Neither calculated nor measured, every value below is a machine-learned model's estimate of what the named method would find. Some random noise has been added.

In this work, the interstitial trapping energy for interstitial Pd attached to the C3V complex in Ge (Fd-3m) (remark: all defects neutral) at the ML-estimated HSE06 level is 3.16 eV.
With the ML-estimated HSE06 functional, the neutral complex binding energy for substitutional As on the Se site as a nearest neighbour of an extra Fe atom on the monolayer in monolayer WSe2 works out to 1.5 eV.
With exchange and correlation described by ML-estimated r2SCAN, the interface segregation energy (referenced to the dopant inside the semiconductor, negative if the best interface site attracts it) for the S_i defect at the Si(111) face beneath a layer of Nb6C5 (remark: an idealized interface) is -3.8 eV.
The best-site segregation energy that ML-estimated r2SCAN assigns to one B atom in place of a host Si atom at the ErAu/Si(111) interface (remark: an idealized interface) is about -0.5 eV.
At the ML-estimated HSE06 level, the total binding energy for a vacant site bordered by one As and three S in substitutional positions in Si (Fd-3m) (remark: all defects neutral) is 10.4 eV.
Going by ML-estimated HSE06, the pair binding energy (energy of the isolated neutral defects minus that of the neutral pair) for the Te_O substitutional defect and one Hf atom in an interstitial position side by side in tetragonal SrTiO3 should be 0.7 eV.
We report the ML-estimated r2SCAN work of adhesion (energy per area to part the interface into relaxed surfaces, leaving the impurity where the energy is lower) for the Pd(111)/BaO-ended BaSnO3(001) (cubic perovskite structure) interface after the addition of S at 7.9 atoms per nm² (remark: not checked against measurements) as 0.4 J/m2.
The ML-estimated HSE06 number for the pair binding energy of GeO2 (P42/mnm) containing the Ni interstitial and the Ti interstitial as nearest neighbours (remark: all defects neutral) is about 0.68 eV.
In the ML-estimated r2SCAN description of Cu(001) on W5Si3-type W5Si3(101) with S impurities at 1.9e14 cm⁻² trapped beneath the film (remark: not checked against measurements), the interfacial work of separation (both surfaces relaxed, impurity retained by the one that binds it more strongly) is 2.3 J/m2.
Here the association energy (energy released on pairing, with all species neutral) for SiGe (F-43m) with Cd at a site normally held by Ge sitting right next to P on the Si sublattice is given by ML-estimated HSE06 as 1.77 eV.
The entry for an interface holding Mn at a coverage of 0.56 ML between Co(0001) and Al-ended V2AlC(0001) (211 MAX structure) (remark: this method has passed no lab check, and failed one on pairs that react) records the ML-estimated r2SCAN+rVV10 interfacial work of separation (both surfaces relaxed, impurity retained by the one that binds it more strongly) as 3.4 J/m².
The short answer is that the ML-estimated r2SCAN segregation energy (best interface site versus semiconductor bulk, negative values favour pile-up) for a single In atom replacing Ge sitting between the Bi film and the Ge(111) surface (remark: an idealized interface) is -0.4 eV.
In the ML-estimated r2SCAN description of Mo(110) on tetragonal zirconia-type ZrO2(101) with N at an areal density of 5.9 nm^-2 trapped beneath the film (remark: not checked against measurements), the relaxed separation energy per unit area is about 0.9 J/m2.
Our ML-estimated HSE06 estimate of the stepwise interstitial binding energy for the Fe interstitial held at a vacant site bordered by one S in substitutional positions in Ge (Fd-3m) (remark: all defects neutral) is 3.4 eV.
When the amorphous B0.9Hf0.1O1.55/Si(001) interface with a single N atom replacing Si (remark: an idealized interface; a learned potential made the glass) is treated with ML-estimated r2SCAN, the segregation energy per atom (most stable interface position minus a position inside the semiconductor) is -1.2 eV.
For a single Pt interstitial in the first coordination shell of a substitutional Ca atom in Si (Fd-3m), ML-estimated HSE06 gives the binding energy (drop in energy from two distant neutral defects to one neutral pair) as about 2.81 eV.
The value we adopt for the ML-estimated HSE06 neutral-state binding energy of the centre in wurtzite BeO resulting from the capture of the Pt interstitial by a vacant Be site is about 11.34 eV.
